Estimates, from a fitted model

For each compound: ML-estimated linear thermal expansivity [10⁻⁶/K]; ML-estimated enthalpy of formation [eV/atom]; ML-estimated shear modulus [GPa]; ML-estimated Young's modulus [GPa]
Mn3Si4 | 11.3 -0.29 118 290
CrCsSe2 | 15.4 -1.02 25.0 62
Ti0.3Ce0.7S2 | 14.1 -1.95 34.2 88
Nd3Ti22Au2 | 10.0 -0.11 35.6 95
SmTl3Fe3O10I | 12.7 -1.61 29.6 78
ILi3S2 [P4_2/mnm] | 28.3 -1.22 12.0 30.1
SnCr2O4 | 6.3 -2.06 59 148
CsBaBr3 | 38.5 -2.42 8.6 21.4
Ti2PtC | 8.3 -0.91 101 256
MnN2Ti | 9.3 -1.21 115 289
TeCO | 24.3 -0.24 4.91 11.9
Mg3Tl2O6 | 9.7 -1.96 58 151
RbSrCl3 | 31.5 -2.63 10.5 26.6
Ho4I6S | 23.9 -1.60 12.6 32.4
Yb2O2(SO4) [C2/c] | 9.6 -2.86 56 147
LaPdPb2 [P4/nmm] | 15.6 -0.70 23.2 65
YbPrS3 | 12.1 -2.28 35.3 90
Co3Ge3Ru2O12 | 7.8 -1.54 60 160
Fe15Ga26 [I-42d] | 17.0 -0.18 53 144
KInSi2O6 | 8.7 -2.74 50.1 126
Zr3Si0.54Sn0.46C2 [P63/mmc] | 8.1 -0.98 111 268
Ba4Bi3I4Br3O5 | 21.3 -1.97 14.9 38.1
Na2S3 [Fdd2] | 32.0 -0.84 11.7 30.0
CaGeS3 | 12.1 -1.25 20.5 53